compound  symmetry  system  theory  remark  result
BaSiBi  P6₃/mmc  neutral vacancy on the barium sublattice, Ba-rich  ML-r²SCAN  -  E_form 3.20 eV
RbGd₂ErZnTe₃S₃  Pc  at 300 K  ML-r2SCAN+rVV10  -  κ_lat without phonon-isotope scattering 1.45 W/m-K
TiTa₂Rh  P4mm  -  ML-r²SCAN  -  estimated band gap Eg 0.00 eV
amorphous SiO₂-Na₂O-Al₂O₃ (molar ratio 67.5:22.5:9.9)  -  -  ML-r²SCAN  a learned potential made the glass  low-frequency dielectric constant 5.71